Surrogate-model predictions

c-Si, vanadium interstitial next to boron at a substitutional site by surrogate HSE → binding energy (neutral pair from neutral constituents, positive if bound) 1.54 eV
wurtzite GaN, vacancy left by a missing Ga atom as a nearest neighbour of one I atom in place of a host N atom by ML-predicted HSE06 (remark: shallow levels aren't counted) → transition level above valence band (+2/+1) 0.57 eV
zinc-blende ZnTe (space group No. 216), interstitial vanadium diffusion, q = +2 by ML-estimated DFT (r2SCAN) → migration barrier 1.23 eV
monoclinic ZrO2, Zn on Zr's site next to a vacancy of O by ML-HSE06 → binding energy at E_F = mid-gap 1.79 eV
cubic AlAs, Ag_Al-Ge_Al complex by ML-predicted HSE06 → pair binding energy at total charge -1 0.69 eV
ZnS (space group F-43m), interstitial Zr atoms in charge state +4, zinc-blende by surrogate r2SCAN → migration barrier 1.85 eV
HfZrO4 (space group Pc), gallium substituting for zirconium beside substitutional silver on the zirconium sublattice, an ordered alloy by ML-predicted HSE06 → binding energy of the pair in charge state -1 0.86 eV
bixbyite In2O3 (space group Ia-3), 1NN complex of a single Ca atom replacing In with the Zn_In substitutional defect by estimated HSE06 (remark: shallow levels aren't counted) → distance of the 0/-1 level below the conduction band 1.25 eV